# Estimates from a network trained on simulations (not calculations)

glassy Nb$_{76}$Co$_{16}$N$_8$ (ρ = 2.769 g/cm³); ML-r2SCAN+rVV10 (remark: a learned potential made the glass); formation energy: 0.10 eV/atom
glassy Ta$_2$O$_5$-Nb$_2$O$_5$-ZrO$_2$-Ga$_2$O$_3$ (24.3 mol% Nb$_2$O$_5$, 19.8 mol% ZrO$_2$ and 4.5 mol% Ga$_2$O$_3$, balance Ta$_2$O$_5$); ML-r2SCAN+rVV10 (remark: a learned potential made the glass); formation energy: -3.00 eV/atom
glassy SiO$_2$-SrO-TiO$_2$ (19 mol% SrO and 17 mol% TiO$_2$, balance SiO$_2$); ML-r2SCAN+rVV10 (remark: a learned potential made the glass); formation energy: -3.12 eV/atom
amorphous Ta67Ti26Ba7 oxynitride with 21% N; ML-r2SCAN+rVV10 (remark: a learned potential made the glass); formation energy: -2.77 eV/atom
amorphous Sb41Ge25Te12Se22; ML-r2SCAN+rVV10 (remark: a learned potential made the glass); formation energy: 0.02 eV/atom
amorphous Al74Sn23Y3 oxide; ML-r2SCAN+rVV10 (remark: a learned potential made the glass); formation energy: -2.82 eV/atom
amorphous Y oxynitride with 55% N; ML-r2SCAN+rVV10 (remark: a learned potential made the glass); formation energy: -2.49 eV/atom
glassy Al$_2$O$_3$/La$_2$O$_3$/TiO$_2$-doped SiO$_2$ (9.4 mol% Al$_2$O$_3$, 8.2 mol% La$_2$O$_3$ and 7.1 mol% TiO$_2$); ML-r2SCAN+rVV10 (remark: a learned potential made the glass); formation energy: -3.14 eV/atom
amorphous Ti58Mo23Al15Ba4 oxynitride with 50% N; ML-r2SCAN+rVV10 (remark: a learned potential made the glass); formation energy: -2.18 eV/atom
amorphous Sn71Ga20Zn9 oxide; ML-r2SCAN+rVV10 (remark: a learned potential made the glass); formation energy: -1.77 eV/atom
glassy Hf$_{0.5}$Sc$_{0.29}$Si$_{0.13}$Al$_{0.08}$O$_{0.73}$N$_{0.73}$; ML-r2SCAN+rVV10 (remark: a learned potential made the glass); formation energy: -2.60 eV/atom
glassy B$_{0.28}$C$_{0.13}$H$_{0.59}$ (ρ = 1.384 g/cm³); ML-r2SCAN+rVV10 (remark: a learned potential made the glass); formation energy: -0.25 eV/atom
amorphous Si12As9Zr79; ML-r2SCAN+rVV10 (remark: a learned potential made the glass); formation energy: -0.43 eV/atom
glassy TiO$_2$-SiO$_2$-ZrO$_2$-Al$_2$O$_3$ (29.5 mol% SiO$_2$, 25.1 mol% ZrO$_2$ and 9.3 mol% Al$_2$O$_3$, balance TiO$_2$); ML-r2SCAN+rVV10 (remark: a learned potential made the glass); formation energy: -3.26 eV/atom
amorphous In42Mg32Sn26 oxide; ML-r2SCAN+rVV10 (remark: a learned potential made the glass); formation energy: -2.06 eV/atom
amorphous Ni44Co36Si20; ML-r2SCAN meta-GGA (remark: a learned potential made the glass); formation energy: -0.15 eV/atom
glassy Te$_{66}$Sn$_{15}$Sb$_{13}$Ge$_6$; ML-r2SCAN+rVV10 (remark: a learned potential made the glass); formation energy: -0.01 eV/atom
amorphous Ti46Co54; ML-r2SCAN meta-GGA (remark: a learned potential made the glass); formation energy: -0.14 eV/atom
amorphous Ge50Se32Te18; ML-r2SCAN+rVV10 (remark: a learned potential made the glass); formation energy: -0.04 eV/atom
amorphous Al39Se26Te35; ML-r2SCAN+rVV10 (remark: a learned potential made the glass); formation energy: -0.55 eV/atom
glassy SrO-Al$_2$O$_3$-SiO$_2$-ZrO$_2$ (16.8 mol% SiO$_2$, 11.7 mol% Al$_2$O$_3$ and 6.7 mol% ZrO$_2$, balance SrO); ML-r2SCAN+rVV10 (remark: a learned potential made the glass); formation energy: -3.26 eV/atom
glassy Hf$_{0.83}$Al$_{0.17}$O$_{1.06}$N$_{0.57}$; ML-r2SCAN+rVV10 (remark: a learned potential made the glass); formation energy: -2.92 eV/atom
glassy Te$_{72}$Sn$_{28}$; ML-r2SCAN+rVV10 (remark: a learned potential made the glass); formation energy: -0.02 eV/atom
glassy Ga$_{0.61}$Sn$_{0.22}$Hf$_{0.17}$O$_{0.68}$N$_{0.68}$; ML-r2SCAN+rVV10 (remark: a learned potential made the glass); formation energy: -1.47 eV/atom